Machine-learning estimates, not calculations

According to estimated HSE06, the Cd vacancy next to a Li atom at an interstitial site in zinc-blende CdTe in F-43m (remark: shallow levels aren't counted) has a +1/-1 level, VBM-referenced of 0.22 eV.
According to surrogate HSE06, Na at a site normally held by Si next to Ge substituting for Si in alpha-quartz SiO2 in P3221 (remark: shallow levels aren't counted) has a position of the +2/+1 level above the VBM of 0.31 eV.
According to ML-HSE06, a N atom at an interstitial site beside Zr substituting for Zn in InGaZnO4 in P2/m (an ordered alloy) (remark: shallow levels aren't counted) has a ε(+2/+1) above the valence band maximum of 1.13 eV.
At the estimated HSE06 level, a complex of substitutional Cl on the N sublattice and a Be interstitial in α-GaN (remark: shallow levels aren't counted) shows a +4/+2 level relative to the VBM of 2.02 eV.
At the ML-estimated HSE06 level, the Ba_Hf-Sc_Hf complex in HfZrO4 in Pc (an ordered alloy) (remark: shallow levels aren't counted) shows a 0/-1 ionization level above the VBM of 1 eV.
According to surrogate HSE06, the nearest-neighbour pair of a vacant Zr site and one Be atom in place of a host Zr atom in monoclinic ZrO2 in P21/c (remark: shallow levels aren't counted) has a location of ε(0/-1) above the valence band edge of 1.6 eV.
According to estimated HSE06, an extra K atom between lattice sites and a single Mg atom replacing Hf on neighbouring sites in monoclinic HfO2 (remark: shallow levels aren't counted) has a thermodynamic +1/-1 level above the valence band of 1.05 eV.
At the surrogate HSE06 level, the nearest-neighbour pair of substitutional B on the Al site and one O atom in place of a host N atom in w-AlN (remark: shallow levels aren't counted) shows a ε(+1/-1) − E_V of 5.05 eV.
According to ML-predicted HSE06, the 1NN complex of Ru substituting for Si with Au at a site normally held by Si in silicon (remark: shallow levels aren't counted) has a transition level above valence band (+1/0) of 0.58 eV.
According to ML-predicted HSE06, the Mg-on-Ga substitution and P at a site normally held by O on neighbouring sites in β-Ga2O3 in C2/m (remark: shallow levels aren't counted) has a ε(0/-1) referenced to the valence band edge of 3.06 eV.
According to ML-predicted HSE06, a sulfur atom occupying a carbon site beside a Mn_C substitution in 4H-SiC in P63mc (remark: shallow levels aren't counted) has a ε(+1/0) above the valence band maximum of 2.84 eV.
According to estimated HSE06, Re occupying one Si site immediately neighbouring substitutional C on the Si site in β-Si3N4 (remark: shallow levels aren't counted) has a transition level above valence band (+1/0) of 2.69 eV.
According to ML-HSE06, interstitial H beside Re at a Ga site in zinc-blende GaAs in F-43m (remark: shallow levels aren't counted) has a +1/0 charge-state transition energy above the VBM of 0.88 eV.
At the estimated HSE06 level, the F_O-Li_i complex in theta-Al2O3 (remark: shallow levels aren't counted) shows a (+2/0) level measured from the valence band maximum of 5.08 eV.
At the ML-predicted HSE06 level, the nearest-neighbour pair of Mo on the Sn sublattice and Ca occupying one Sn site in cassiterite (SnO2) (remark: shallow levels aren't counted) shows a ε(+2/+1) above the valence band maximum of 0.07 eV.
At the estimated HSE06 level, a sodium atom at an interstitial site beside calcium at a carbon site in diamond (remark: shallow levels aren't counted) shows a transition level above valence band (0/-1) of 2.47 eV.